Machine-learning estimates (not simulated directly):

We ran ML-r2SCAN+rVV10 on amorphous C<sub>96</sub>H<sub>4</sub> (3.186 g/cc) (remark: a learned potential made the glass) and found that its formation energy relative to the pure elements is 0.57 eV per atom.
We ran ML-r2SCAN+rVV10 on amorphous 94.7SiO<sub>2</sub>-4.2P<sub>2</sub>O<sub>5</sub>-1.1Al<sub>2</sub>O<sub>3</sub> (mol%) (remark: a learned potential made the glass) and found that its formation energy relative to the pure elements is -2.91 eV per atom.
We ran ML-r2SCAN+rVV10 on amorphous Ge<sub>35</sub>As<sub>12</sub>Se<sub>53</sub> (remark: a learned potential made the glass) and found that its formation energy relative to the pure elements is -0.13 eV per atom.
When amorphous Zn57Sn28In15 oxide is calculated with ML-r2SCAN+rVV10 (remark: a learned potential made the glass), the formation energy relative to the pure elements is -1.66 eV per atom.